Formula & Symmetry & Case & Method & Surface energy γ [J/m^2] \\
\hline
rhombohedral ordered Al$_{2.4}$Ga$_{1.6}$Ge$_3$ & R$\bar{3}$m & (10$\bar{1}$1) slab & ML-r²SCAN & 0.87 \\
ZrMoGa3 & Cmmm & (010) surface & ML-r²SCAN & 1.45 \\
rhombohedral Ba$_2$AuAs & R3m & (11$\bar{2}$0) slab & ML-r²SCAN+rVV10 & 0.61 \\
orthorhombic CaO$_3$ & Aea2 & (111) slab & ML-r²SCAN+U & 0.78 \\